Neural-network predictions for known or invented materials.

amorphous Al50Se50 oxynitride with 12% N by ML-r²SCAN (remark: a learned potential made the glass) => E_form -2.17 eV/atom
amorphous Al44Mg34Ta14Si8 oxide by ML-r²SCAN (remark: a learned potential made the glass) => E_form -3.02 eV/atom
Sb-S-Si-Ga-Se glass (21 at.% S, 18 at.% Si, 12 at.% Ga and 10 at.% Se, balance Sb) by ML-r²SCAN+D3 (remark: a learned potential made the glass) => E_form -0.18 eV/atom
amorphous Ge87Sc13 oxide by ML-r²SCAN (remark: a learned potential made the glass) => E_form -2.24 eV/atom
aluminum silicon tantalum oxide glass (Si/(Al+Si+Ta) = 0.26, Ta/(Al+Si+Ta) = 0.17) by ML-r²SCAN (remark: a learned potential made the glass) => E_form -3.03 eV/atom
amorphous Mg71Al29 oxide by ML-r²SCAN (remark: a learned potential made the glass) => E_form -2.87 eV/atom
aluminum silicon scandium oxide glass (Si/(Al+Si+Sc) = 0.31, Sc/(Al+Si+Sc) = 0.11) by ML-r²SCAN (remark: a learned potential made the glass) => E_form -3.12 eV/atom
S-Ge-Te glass (9 at.% Ge and 6 at.% Te, balance S) by ML-r²SCAN+D3 (remark: a learned potential made the glass) => E_form -0.01 eV/atom
SiMgScON glass (29.6 at.% Si, 4.3 at.% Mg, 1.8 at.% Sc, 60.4 at.% O and 3.9 at.% N) by ML-r²SCAN (remark: a learned potential made the glass) => E_form -2.80 eV/atom
amorphous Sb59Al41 oxynitride with 38% N by ML-r²SCAN (remark: a learned potential made the glass) => E_form -1.57 eV/atom
SiAlTiON glass (29.8 at.% Si, 4 at.% Al, 2.9 at.% Ti, 46.8 at.% O and 16.4 at.% N) by ML-r²SCAN (remark: a learned potential made the glass) => E_form -2.38 eV/atom
amorphous Ge19Si14S67 by ML-r²SCAN+D3 (remark: a learned potential made the glass) => E_form -0.41 eV/atom
As-Te-Ge-Se-Ga glass (30 at.% Te, 13 at.% Ge, 10 at.% Se and 8 at.% Ga, balance As) by ML-r²SCAN+D3 (remark: a learned potential made the glass) => E_form 0.00 eV/atom
Te-As-Se glass (29 at.% As and 8 at.% Se, balance Te) by ML-r²SCAN+D3 (remark: a learned potential made the glass) => E_form 0.10 eV/atom
aluminum tantalum silicon oxide glass (Ta/(Al+Ta+Si) = 0.39, Si/(Al+Ta+Si) = 0.07) by ML-r²SCAN (remark: a learned potential made the glass) => E_form -3.02 eV/atom
Se-Sb-Te-Ge glass (22 at.% Sb, 20 at.% Te and 7 at.% Ge, balance Se) by ML-r²SCAN+D3 (remark: a learned potential made the glass) => E_form -0.10 eV/atom
silicon aluminum titanium oxide glass (Al/(Si+Al+Ti) = 0.38, Ti/(Si+Al+Ti) = 0.17) by ML-r²SCAN (remark: a learned potential made the glass) => E_form -3.01 eV/atom
Se-As-Ga-Te glass (38 at.% As, 9 at.% Ga and 4 at.% Te, balance Se) by ML-r²SCAN+D3 (remark: a learned potential made the glass) => E_form -0.12 eV/atom
silicon magnesium aluminum tantalum oxide glass (Mg/(Si+Mg+Al+Ta) = 0.2, Al/(Si+Mg+Al+Ta) = 0.18, Ta/(Si+Mg+Al+Ta) = 0.06) by ML-r²SCAN (remark: a learned potential made the glass) => E_form -2.95 eV/atom
silicon tantalum strontium oxide glass (Ta/(Si+Ta+Sr) = 0.31, Sr/(Si+Ta+Sr) = 0.13) by ML-r²SCAN (remark: a learned potential made the glass) => E_form -3.00 eV/atom
S-Sb-Ge glass (24 at.% Sb and 15 at.% Ge, balance S) by ML-r²SCAN+D3 (remark: a learned potential made the glass) => E_form -0.24 eV/atom
magnesium silicon aluminum oxide glass (Si/(Mg+Si+Al) = 0.34, Al/(Mg+Si+Al) = 0.28) by ML-r²SCAN (remark: a learned potential made the glass) => E_form -2.98 eV/atom
Se-Sb-Ge glass (16 at.% Sb and 8 at.% Ge, balance Se) by ML-r²SCAN+D3 (remark: a learned potential made the glass) => E_form -0.08 eV/atom
Se-Sb-S-Ge glass (12 at.% Sb, 12 at.% S and 7 at.% Ge, balance Se) by ML-r²SCAN+D3 (remark: a learned potential made the glass) => E_form -0.03 eV/atom